Estimates for ideal, clean interfaces

| Formula | Theory | Remark | Result |
|---|---|---|---|
| Pd(111) in contact with BaO-ended cubic perovskite-structured BaTiO3(001) | ML-predicted r2SCAN+rVV10 | this method failed a lab check: a work of adhesion's change between two substrates | work of separation (WoS) 0.89 J/m^2 |
| V2MoO8(010) deposited on BaAgP(11-20) | ML-predicted r2SCAN+rVV10 | - | work of interfacial separation 1.46 J/m^2 |
| I4/mcm CuAl2(101) on P63mc MgTe(10-10) | ML-predicted r2SCAN+rVV10 | this method failed a lab check: work of separation | work of interfacial separation 0.67 J/m^2 |
| δ-NbN(100) deposited on ZnAs2(010) | ML-predicted r2SCAN+rVV10 | this method failed a lab check: work of separation | work of interfacial separation 0.69 J/m^2 |
| Er(10-11) deposited on cubic HfO2(111) | ML-predicted r2SCAN+rVV10 | this method failed a lab check: work of separation | work of interfacial separation 2.15 J/m^2 |
| Y2C(0001) deposited on NbTe4(110) | ML-predicted r2SCAN+rVV10 | - | work of interfacial separation 2.27 J/m^2 |
| IrO2(100) deposited on HfH2(101) | ML-predicted r2SCAN+rVV10 | - | work of interfacial separation 4.65 J/m^2 |
| Hf2Ge(112) deposited on Hf2S(0001) | ML-predicted r2SCAN+rVV10 | - | work of interfacial separation 3.56 J/m^2 |
| Ca(001) in contact with W-ended tungsten carbide-structured WC(0001) | ML-predicted r2SCAN+rVV10 | this method has passed no lab check, and failed one on pairs that react | work of separation (WoS) 2.11 J/m^2 |
| VB(010) deposited on cubic CdSe(110) | ML-predicted r2SCAN+rVV10 | this method failed a lab check: work of separation | work of interfacial separation 2.1 J/m^2 |
| NiAl(110) in contact with TiAl-ended antiperovskite-structured Ti3AlC(001) | ML-predicted r2SCAN+rVV10 | this method has passed no lab check, and failed one on pairs that react | work of separation (WoS) 3.03 J/m^2 |
| Cu(111) on KMgF3(110) (cubic perovskite structure) | ML-predicted r2SCAN+rVV10 | this method failed a lab check: a work of adhesion's change between two substrates | work of separation (WoS) 0.49 J/m^2 |
| CuGaO2(01-12) deposited on Pb2OClF(010) | ML-predicted r2SCAN+rVV10 | - | work of interfacial separation 0.64 J/m^2 |
| fcc Co(111) deposited on Ti3Al(0001) | ML-predicted r2SCAN+rVV10 | - | work of interfacial separation 4.79 J/m^2 |
| SrAg5(0001) deposited on TiAlN2(001) [rock salt (100)] | ML-predicted r2SCAN+rVV10 | - | work of interfacial separation 1.62 J/m^2 |
| Pm-3m LiTl(100) on P-3m1 SiTe2(0001) | ML-predicted r2SCAN+rVV10 | - | work of interfacial separation 1.47 J/m^2 |
| ScB2(0001) deposited on Ru2Si(100) | ML-predicted r2SCAN+rVV10 | - | work of interfacial separation 5.75 J/m^2 |
| AuSn4(110) deposited on Mo2GaC(10-12) | ML-predicted r2SCAN+rVV10 | - | work of interfacial separation 1.94 J/m^2 |
| I-42d SiO2(001) on Fm-3m ThO2(111) | ML-predicted r2SCAN+rVV10 | - | work of interfacial separation 2.26 J/m^2 |
| I4/mcm Hf2Si(101) on Pm-3m BaZrO3(100) | ML-predicted r2SCAN+rVV10 | this method failed a lab check: work of separation | work of interfacial separation 1.98 J/m^2 |
| Au(001) in contact with α-MoB-structured WB(110) | ML-predicted r2SCAN+rVV10 | this method has passed no lab check, and failed one on pairs that react | work of separation (WoS) 2.55 J/m^2 |
| NbP(101) deposited on Ca(111) | ML-predicted r2SCAN+rVV10 | - | work of interfacial separation 2.95 J/m^2 |
| hexagonal La(0001) deposited on Al2TiO5(011) | ML-predicted r2SCAN+rVV10 | this method failed a lab check: work of separation | work of interfacial separation 1.29 J/m^2 |
| Co2MnSn(111) deposited on Al(111) | ML-predicted r2SCAN+rVV10 | - | work of interfacial separation 3.95 J/m^2 |